Every entry in this file is a machine-learned estimate of what the listed functional would return, not a calculated or measured result. Some random noise has been added.

The neutral-pair binding energy that ML-HSE06 assigns to a defect pair in SiGe, ordered as zinc blende (the real alloy is random) with substitutional Br on the Si site next to the Ba_Ge substitutional defect is about 3.49 eV.
Property: pair dissociation energy (energy needed to split the neutral pair into isolated neutral defects); system: Al occupying one Ge site and a single Cr atom replacing Ge side by side in SiGe, ordered as zinc blende (the real alloy is random); ML-HSE06 value: 0.3 eV.
ML-HSE06 | the dopant-decorated vacancy N2V in silicon | total association energy (energy released when the vacancy and all dopants come together, all species neutral) | about 4.82 eV
In this work, the neutral complex binding energy for an extra Au atom between lattice sites as a nearest neighbour of Cd occupying one Ge site in SiGe, ordered as zinc blende (the real alloy is random) at the ML-HSE06 level is 1.6 eV.
Modelling the GaInV cluster in Si (Fd-3m) (remark: all defects neutral) with ML-HSE06, one finds that the total binding energy is 3.1 eV.
[ML-HSE06] The pairing energy (isolated neutral defects minus neutral pair, positive if bound) for a defect pair in germanium with the W_i defect next to a substitutional C atom is about 1.54 eV.
Based on ML-HSE06, the interstitial trapping energy for the complex formed when an interstitial Fe atom joins a monovacancy with three Be substituted in its first shell in silicon (remark: all defects neutral) is estimated at 2.1 eV.
When Ni on the Si sublattice and a single La atom replacing Ge in adjacent positions in the SiGe, ordered as zinc blende (the real alloy is random) lattice is treated with ML-HSE06, the neutral complex binding energy is 1.6 eV.
The ML-HSE06 binding energy (neutral pair relative to its separate neutral parts, positive if bound) for Li on the Ge sublattice as a nearest neighbour of substitutional N on the Ge site in SiGe is 1.5 eV.
We report the ML-HSE06 interstitial detachment energy (cost of moving the added interstitial far from the cluster, all species neutral) for the dopant-decorated vacancy Sn2V in Ge with an extra B atom between lattice sites attached as 5.2 eV.
The ML-HSE06 value of the neutral-pair binding energy for substitutional H on the Ge site adjacent to substitutional Te on the Ge site in germanium is about 2.5 eV.
Evaluating the interstitial detachment energy (cost of moving the added interstitial far from the cluster, all species neutral) for the Al interstitial attached to a monovacancy with four Te substituted in its first shell in germanium with ML-HSE06 gives 1.48 eV.
For a single Ag interstitial added to the vacancy-centred Mg2V cluster in germanium (remark: all defects neutral), the ML-HSE06 interstitial trapping energy is 2.7 eV.
Applied to Mg substituting for Si directly beside a substitutional Be atom in silicon, ML-HSE06 gives the defect binding energy (pair and separate parts all uncharged, positive means bound) as 1.4 eV.
